# Surrogate-model predictions for real and hypothetical materials

1. KTaO3/Ba0.5Sr0.5Hf0.75Ti0.25O3 grown on BaSnO3(001): an ML model of a dielectric-dependent hybrid+SOC (remark: this method failed a lab check) electron barrier from the first layer into the second 0.84 eV
2. β-In0.25Sc0.75YO3/β-Ga1.75Al0.25O3 grown on β-Ga2O3(001): an ML model of a dielectric-dependent hybrid+SOC (remark: this method failed a lab check) electron barrier from the first layer into the second -1.64 eV
3. Ca0.5Ba0.5GeO3/KSbO3 grown on PbHfO3(001): an ML model of a dielectric-dependent hybrid+SOC (remark: this method failed a lab check) electron barrier from the first layer into the second -0.87 eV
4. β-In0.25Al0.75GaO3/β-Al1.25In0.5Ga0.25O3 grown on β-AlGaO3(010): an ML model of a dielectric-dependent hybrid+SOC (remark: this method failed a lab check) electron barrier from the first layer into the second -0.18 eV
5. β-Ga1.25Al0.75O3/β-Ga1.75In0.25O3 grown on β-Al0.25Ga1.75O3(001): an ML model of a dielectric-dependent hybrid+SOC (remark: this method failed a lab check) electron barrier from the first layer into the second -0.83 eV
6. Sr0.5Ca0.5Zr0.5Ti0.5O3/Ag0.5K0.5NbO3 grown on LaScO3(001): an ML model of a dielectric-dependent hybrid+SOC (remark: this method failed a lab check) electron barrier from the first layer into the second -1.29 eV
7. PbHfO3/NaSbO3 grown on Ba0.5Sr0.5Zr0.25Hf0.75O3(001): an ML model of a dielectric-dependent hybrid+SOC (remark: this method failed a lab check) electron barrier from the first layer into the second -2.19 eV
8. BaSn0.5Zr0.5O3/Ba0.5Ca0.5Zr0.25Hf0.75O3 grown on BiLuO3(001): an ML model of a dielectric-dependent hybrid+SOC (remark: this method failed a lab check) electron barrier from the first layer into the second -0.63 eV
9. β-Al1.25In0.25Ga0.5O3/β-Al0.75In0.5Ga0.75O3 grown on β-Ga2O3(001): an ML model of a dielectric-dependent hybrid+SOC (remark: this method failed a lab check) electron barrier from the first layer into the second -0.60 eV
10. β-In0.25Al0.75GaO3/β-AlGaO3 grown on β-Al0.75Ga1.25O3(−201): an ML model of a dielectric-dependent hybrid+SOC (remark: this method failed a lab check) electron barrier from the first layer into the second 0.37 eV
11. β-Al1.25In0.25Ga0.5O3/β-Al0.5In0.25Ga1.25O3 grown on β-Ga2O3(001): an ML model of a dielectric-dependent hybrid+SOC (remark: this method failed a lab check) electron barrier from the first layer into the second -0.46 eV
12. KSb0.5Ta0.5O3/BaTi0.75Sn0.25O3 grown on BaZr0.75Sn0.25O3(001): an ML model of a dielectric-dependent hybrid+SOC (remark: this method failed a lab check) electron barrier from the first layer into the second -0.67 eV
13. KTaO3/SrZrO3 on LaGaO3(001): an ML model of a dielectric-dependent hybrid+SOC (remark: this method failed a lab check) electron barrier from the first layer into the second 1.94 eV
14. LaGaO3/Bi0.5La0.5ScO3 grown on LaAl0.5Ga0.5O3(001): an ML model of a dielectric-dependent hybrid+SOC (remark: this method failed a lab check) electron barrier from the first layer into the second -1.02 eV
15. Sr0.5Ba0.5TiO3/PbHfO3 grown on BaHf0.25Ti0.75O3(001): an ML model of a dielectric-dependent hybrid+SOC (remark: this method failed a lab check) electron barrier from the first layer into the second 0.46 eV
16. LaScO3/Ca0.5Pb0.5Sn0.75Ge0.25O3 grown on KNb0.5Sb0.5O3(001): an ML model of a dielectric-dependent hybrid+SOC (remark: this method failed a lab check) electron barrier from the first layer into the second -2.56 eV
17. SrHfO3/Ba0.5Ca0.5Hf0.25Sn0.75O3 grown on KTaO3(001): an ML model of a dielectric-dependent hybrid+SOC (remark: this method failed a lab check) electron barrier from the first layer into the second -1.32 eV
18. AgSb0.5Nb0.5O3/KNbO3 grown on PrScO3(001): an ML model of a dielectric-dependent hybrid+SOC (remark: this method failed a lab check) electron barrier from the first layer into the second -0.55 eV
19. β-Al0.5In0.5GaO3/β-Ga2O3 on β-In0.25Ga1.75O3(001): an ML model of a dielectric-dependent hybrid+SOC (remark: this method failed a lab check) electron barrier from the first layer into the second -0.06 eV
20. LaGaO3/LaIn0.5Al0.5O3 grown on LSAT(001): an ML model of a dielectric-dependent hybrid+SOC (remark: this method failed a lab check) electron barrier from the first layer into the second 0.64 eV
21. Ba0.5Pb0.5Hf0.25Ge0.75O3/LaScO3 grown on BiScO3(001): an ML model of a dielectric-dependent hybrid+SOC (remark: this method failed a lab check) electron barrier from the first layer into the second 2.62 eV
22. LaAl0.25Sc0.75O3/SrTiO3 on SrTiO3(001): an ML model of a dielectric-dependent hybrid+SOC (remark: this method failed a lab check) electron barrier from the first layer into the second -2.68 eV
23. AgTa0.75Nb0.25O3/Ba0.5Ca0.5SnO3 on Sr0.5Ca0.5HfO3(001): an ML model of a dielectric-dependent hybrid+SOC (remark: this method failed a lab check) electron barrier from the first layer into the second -0.03 eV
24. SrHfO3/BaGe0.75Ti0.25O3 grown on LaYO3(001): an ML model of a dielectric-dependent hybrid+SOC (remark: this method failed a lab check) electron barrier from the first layer into the second -3.08 eV
25. β-In0.25Al0.75GaO3/β-In0.5Al1.5O3 grown on β-Ga2O3(001): an ML model of a dielectric-dependent hybrid+SOC (remark: this method failed a lab check) electron barrier from the first layer into the second 0.37 eV
26. NaTa0.25Sb0.75O3/PbTi0.75Ge0.25O3 on Sr0.5Ca0.5HfO3(001): an ML model of a dielectric-dependent hybrid+SOC (remark: this method failed a lab check) electron barrier from the first layer into the second 0.40 eV
27. LaScO3/KTaO3 grown on SrTiO3(001): an ML model of a dielectric-dependent hybrid+SOC (remark: this method failed a lab check) electron barrier from the first layer into the second -2.68 eV
28. KNb0.25Ta0.75O3/PbTi0.5Hf0.5O3 grown on LaAl0.25Sc0.75O3(001): an ML model of a dielectric-dependent hybrid+SOC (remark: this method failed a lab check) electron barrier from the first layer into the second 0.70 eV
29. β-Al0.5In0.25Ga1.25O3/β-AlIn0.5Ga0.5O3 on β-Al0.75Ga1.25O3(001): an ML model of a dielectric-dependent hybrid+SOC (remark: this method failed a lab check) electron barrier from the first layer into the second -0.10 eV
30. β-Al0.25In0.5Ga1.25O3/β-Ga1.25Al0.75O3 grown on β-Al1.25In0.25Ga0.5O3(001): an ML model of a dielectric-dependent hybrid+SOC (remark: this method failed a lab check) electron barrier from the first layer into the second 0.90 eV
31. KNbO3/Sr0.5Pb0.5HfO3 on NaNbO3(001): an ML model of a dielectric-dependent hybrid+SOC (remark: this method failed a lab check) electron barrier from the first layer into the second 1.83 eV
32. Ag0.5K0.5TaO3/Ba0.5Sr0.5Zr0.75Sn0.25O3 grown on K0.5Na0.5Ta0.25Nb0.75O3(001): an ML model of a dielectric-dependent hybrid+SOC (remark: this method failed a lab check) electron barrier from the first layer into the second 2.00 eV